Estimates for ideal, clean interfaces

Compound & Method & Remark & Ideal work of separation [J m-2] \\
\hline
Pnma CaZrO3(001) on P63/mmc GaSe(0001) & surrogate r2SCAN+rVV10 & - & 0.33 \\
Pm-3m ScRh3(111) on Fm-3m Co2MnSn(111) & surrogate r2SCAN+rVV10 & - & 4.22 \\
P63/mmc Hf(0001) on Fm-3m Co2MnGa(100) & surrogate r2SCAN+rVV10 & - & 5.11 \\
1T-PtTe2(0001) grown on cubic AlP(110) & surrogate r2SCAN+rVV10 & this method failed a lab check: work of separation & 0.38 \\
cubic K2O(111) grown on orthorhombic MoO3(100) & surrogate r2SCAN+rVV10 & - & 0.83 \\
cubic CoSi2(110) grown on rhombohedral KErTe2(10-14) & surrogate r2SCAN+rVV10 & this method failed a lab check: work of separation & 0.95 \\
Pm-3n Mo3Ga(110) on Immm Nb3B4(101) & surrogate r2SCAN+rVV10 & - & 5.01 \\
tetragonal TiGa3(101) grown on cubic Rb2SnCl6(111) & surrogate r2SCAN+rVV10 & this method failed a lab check: work of separation & 0.8 \\
tetragonal Ti2N(111) grown on rhombohedral AlF3(10-14) & surrogate r2SCAN+rVV10 & this method failed a lab check: work of separation & 1.43 \\
ε-Cu15Si4(110) grown on cubic RhSi(110) & surrogate r2SCAN+rVV10 & - & 2.94 \\
hexagonal Be(0001) grown on tetragonal Ta2B(101) & surrogate r2SCAN+rVV10 & - & 4.55 \\
cubic HfN(100) grown on tetragonal Ba2OTe(001) & surrogate r2SCAN+rVV10 & this method failed a lab check: work of separation & 0.61 \\
cubic Laves phase NdMg2(110) grown on tetragonal CuAu(101) & surrogate r2SCAN+rVV10 & - & 2.52 \\
cubic MgPd(110) grown on orthorhombic GaO2H(100) & surrogate r2SCAN+rVV10 & this method failed a lab check: work of separation & 0.71 \\
Cd(0001) deposited on molybdenum disilicide-type WSi2(001) & surrogate r2SCAN+rVV10 & this method has passed no lab check, and failed one on pairs that react & 1.58 \\
tetragonal Zr3Si(110) grown on hexagonal Hf(0001) & surrogate r2SCAN+rVV10 & - & 3.76 \\
Im-3m V(110) on Cmcm ZrTe5(021) & surrogate r2SCAN+rVV10 & - & 2.25 \\
Pm-3m TbHg(111) on Pm-3m HoHg(100) & surrogate r2SCAN+rVV10 & - & 2.52 \\
R-3c Ti2O3(0001) on R-3m Ca2PI(0001) & surrogate r2SCAN+rVV10 & this method failed a lab check: work of separation & 0.52 \\
orthorhombic Ba2ZnAs2(010) grown on orthorhombic SrSi6N8(100) & surrogate r2SCAN+rVV10 & - & 1.66 \\
hexagonal Co(10-10) grown on fcc Cu(111) & surrogate r2SCAN+rVV10 & - & 3.66 \\
orthorhombic perovskite SrRuO3(010) grown on tetragonal Zr3Ge(100) & surrogate r2SCAN+rVV10 & - & 5.23 \\
La(111) deposited on Ta-terminated ε-Fe2N-type Ta2N(0001) & surrogate r2SCAN+rVV10 & this method has passed no lab check, and failed one on pairs that react & 3.21 \\
P6/mmm TaB2(0001) on Pm-3m PdCu3(111) & surrogate r2SCAN+rVV10 & - & 4.44 \\